Estimates, from a fitted model

# ML-estimated Debye characteristic temperature [K]
Nb1.03Ru0.97 330
Co2Ge4O 350
Ag2CaGeS4 210
C2NNa10Sn 270
Yb0.623Ba0.267Ir4P12 400
Fe2Rh2Tb 260
Ti3Al0.61Ga0.39 470
Cu12P5 310
hexagonal Cu0.3TaS1.96Se0.04 (P63/mmc, #194) 270
FeLiS2 290
CoNaSb 230
ErSi2 330
Au0.34Pd0.66Te2 (P-3m1) 190
RuTiV 420
tetragonal AsInO4 (I41/amd, #141) 420
IrSmZn 220